Q: What does ML-r2SCAN + SOC give for silver bismuth diselenide (P21)?
A: The SOC-induced valence-band spin splitting is 56.13 meV.

Task: estimate the ML-DFT-r2SCAN result for Ba4Pt3Zn (Pmm2).
Answer: Poisson's ratio 0.319

Task: estimate the ML-r2SCAN+rVV10 result for InGeSe3 (P-31m).
Answer: F_vib(100 K) 21.4 meV/atom

Task: estimate the ML-DFT-r2SCAN result for Na2CdSiS4 (Pmn21).
Answer: vibrational frequency with the highest IR intensity 491 cm⁻¹

Q: What does ML-DFT-r2SCAN give for ordered In0.25Ga0.75Se (P3m1)?
A: The Debye temperature from the first moment of the phonon density of states is 289 K.

Q: What does ML-DFT-r2SCAN give for Sr2Cu4InSn3 (P-4m2)?
A: The unscreened Drude ħω_p is 5.44 eV.

Task: estimate the ML-r2SCAN+rVV10 result for Sn2InSe4 (R-3m).
Answer: atomic volume 26.4 Å3/atom

Q: What does ML-DFT-r2SCAN give for Ba3Au2WO9 (Immm)?
A: The minimum lattice thermal conductivity κ_min is 0.771 W/mK.